Machine-learning estimates, not calculations

We ran estimated HSE06 on Be on Al's site next to C on Al's site in theta-Al2O3 (remark: shallow levels aren't counted) and found that its thermodynamic -2/-3 level above the valence band is 6.57 eV.
We ran ML-HSE06 on the Al_In-Sr_In complex in bixbyite In2O3 and found that its binding energy for E_F pinned at the host's own trapped hole's level is 0.42 eV.
When a nearest-neighbor pair of Sc substituting for Zr and Sc on the Hf site in HfZrO4 (Pc) (an ordered alloy) is calculated with estimated HSE06 (remark: shallow levels aren't counted), the energy of the 0/-2 transition above the valence band top is 1.21 eV.
When the 1NN complex of an interstitial F atom with Sn occupying one Ge site in alpha-Ge is calculated with surrogate HSE06, the charge-neutral pair binding energy is -0.01 eV.
We ran estimated HSE06 on the nearest-neighbour configuration of a single Mn interstitial and a single F atom replacing O in Si2N2O (Cmc21) (remark: shallow levels aren't counted) and found that its location of ε(+3/+2) above the valence band edge is 1.03 eV.
We ran ML-estimated HSE06 on the nearest-neighbour configuration of interstitial Na and Br substituting for O in HfO2 (Pca21) and found that its binding energy for all-neutral constituents is 1.09 eV.
When Ru_int^+1 in Cu2O (cuprite) is calculated with surrogate r2SCAN, the migration barrier is 1.01 eV.
We ran ML-predicted HSE06 on the Cu_Ga-Si_Ga complex in wurtzite GaN and found that its binding energy with the Fermi level at the valence band's top is 0.21 eV.
When the nearest-neighbour configuration of substitutional Se on the Te site and Ag at a site normally held by Zn in zinc-blende ZnTe is calculated with ML-HSE06, the binding energy of the neutral pair is 0.21 eV.
When C on B's site next to interstitial Li in cubic BN is calculated with ML-HSE06, the binding energy of the 0 complex is 2.52 eV.
We ran surrogate HSE06 on Se at an As site next to interstitial Ni in zinc-blende GaAs (F-43m) and found that its equilibrium binding energy at the conduction band's bottom is 0.04 eV.
We ran surrogate HSE06 on a nearest-neighbor pair of a F_O substitution and an As_O substitution in monoclinic ZrO2 (P21/c) and found that its charge-conserving binding energy for As_O(+1) + F_O(+1) → As_O–F_O(+2) is 0.17 eV.
We ran surrogate r2SCAN on the K_C-V_C pair carrying total charge +1 in SiC (P63mc) (4H) and found that its diffusion barrier is 4.15 eV.
When the complex formed by the vanadium interstitial and the Cu interstitial in beta-gallium oxide is calculated with ML-predicted HSE, the binding energy (positive if they attract) (Cu_i(+1) + vanadium_i(0) → Cu_i–vanadium_i(+1)) is 0.59 eV.
We ran ML-predicted HSE06 on the nearest-neighbour configuration of an interstitial Li atom and the N_i defect in low quartz (SiO2) and found that its binding energy, neutral complex from neutral partners is 5.43 eV.
We ran surrogate r2SCAN on Mn migration by the interstitial mechanism in C (Fd-3m) (diamond-cubic, charge +2) and found that its energy barrier for diffusion (excluding formation) is 1.97 eV.